Predictions of a model fitted to DFT (not first-principles results).

Pt3Ir3Hf2 [Pmmm]; ML-DFT-r2SCAN; interband ε2 (0.5 eV): 23.4